Machine-learning estimates, not calculations

| Formula | Theory | Remark | Work of separation W_sep [J/m^2] |
|---|---|---|---|
| Ta5Si3(110)/Ar(110) | surrogate r2SCAN+rVV10 | this method failed a lab check: work of separation | 0.2 |